Machine-learning estimates (not calculations)

Au(100)/1L-BiOCl by ML-r2SCAN+rVV10 -> W$_{ad}$ (unrelaxed) 0.40 J/m²
KCdAsO$_{4}$ in No. 2 by ML-r2SCAN, quasi-harmonic to first order -> mean linear thermal expansion coefficient at 300 K from r2SCAN 15.1 ppm/°C
RhSi on InAlAs2(001) by ML-r2SCAN with HSE06 band edges (remark: this method failed a lab check) -> Schottky barrier height for electrons 0.61 eV
luberoite (Pt$_{5}$Se$_{4}$), Pt–Se exchange defect, charge: 0 by ML-r²SCAN -> formation energy of a pair of neighbouring anti-site defects 2.23 eV